orthorhombic AgLiSe$_2$Tl$_2$ (Ibam, #72)
functional: ML-r2SCAN+rVV10 shifted to the HSE06 gap
E$_{onset}$ (direct absorption, α = 10/μm): 2.19 eV

tetragonal Ca$_{30}$CoO$_{32}$Zn (P4/mmm, #123)
functional: ML-r2SCAN+U shifted to the HSE06 gap
E$_{onset}$ (direct absorption, α = 10/μm): 5.96 eV

CuZnAuSnS4 (I-4)
functional: ML-r2SCAN+rVV10 shifted to the HSE06 gap
E$_{onset}$ (direct absorption, α = 10/μm): 2.06 eV

Fr2PCl5 (I4mm)
functional: ML-r2SCAN+rVV10 shifted to the HSE06 gap
E$_{onset}$ (direct absorption, α = 10/μm): 4.28 eV

orthorhombic B$_3$H$_{12}$K$_2$Na (Pmm2, #25)
functional: ML-r2SCAN shifted to the HSE06 gap
E$_{onset}$ (direct absorption, α = 10/μm): 7.99 eV

tetragonal Cl$_5$CsSn$_2$ (I4/mcm, #140)
functional: ML-r2SCAN+rVV10 shifted to the HSE06 gap
E$_{onset}$ (direct absorption, α = 10/μm): 4.21 eV

orthorhombic CrIn$_2$NaSe$_7$Sn (Imma, #74)
functional: ML-r2SCAN shifted to the HSE06 gap
E$_{onset}$ (direct absorption, α = 10/μm): 2.08 eV

triclinic F$_2$S$_6$Sb$_2$U (P$\bar{1}$, #2)
functional: ML-r2SCAN+rVV10 shifted to the HSE06 gap
E$_{onset}$ (direct absorption, α = 10/μm): 3.08 eV

monoclinic CuF$_6$Se (C2/m, #12)
functional: ML-r2SCAN+rVV10 shifted to the HSE06 gap
E$_{onset}$ (direct absorption, α = 10/μm): 3.13 eV

trigonal H$_6$MgNa$_3$Rb (P$\bar{3}$m1, #164)
functional: ML-r2SCAN+rVV10 shifted to the HSE06 gap
E$_{onset}$ (direct absorption, α = 10/μm): 5.08 eV

Li2EuYF8 (I-4)
functional: ML-r2SCAN shifted to the HSE06 gap
E$_{onset}$ (direct absorption, α = 10/μm): 7.59 eV

rhombohedral CdGa$_4$SSb$_4$ (R3m, #160)
functional: ML-r2SCAN+rVV10 shifted to the HSE06 gap
E$_{onset}$ (direct absorption, α = 10/μm): 2.10 eV